ML estimates.

At the ML-r2SCAN meta-GGA level, SrMgNiH₄ (#198) shows a valence-band hole effective mass of 3.22 mₑ.

At the ML-HSE06 with spin-orbit coupling where it matters, averaged at 300 K, over all directions level, Ga2SnF8 (C2/m) shows a HSE06 mean hole effective mass m_h* of 2.44 mₑ.

At the ML-r2SCAN+rVV10 level, K₂LaP₂S₇ (#5) shows a valence-band hole effective mass of 2.02 mₑ.

According to ML-r2SCAN, averaged at 300 K, over all directions, CaTiO₃ (#221) has an avg. m_h* of 1.58 mₑ.